{"formula": "Fr2LiAl3F12", "sg": "R-3m", "xc": "ML-r²SCAN", "hole effective mass [m₀]": 14.7}
{"formula": "MgAu6N16F2", "sg": "P21/c", "xc": "ML-r2SCAN+rVV10", "remark": "without LO-TO splitting", "highest optical phonon frequency at Γ [1/cm]": 2216}
{"formula": "Ni3(AsO4)2", "sg": "P21/c", "xc": "ML-HSE06", "high-frequency dielectric constant": 3.55}
{"formula": "Zr2ON2", "sg": "C2/m, #12", "case": "point defect Pd_i", "xc": "an ML model of the study of a defect (r2SCAN, against HSE06's band edges)", "remark": "further charges may be stable", "E_f(defect) at EF = (EV + EC)/2 for the most favorable chemical potentials [eV]": 3.09}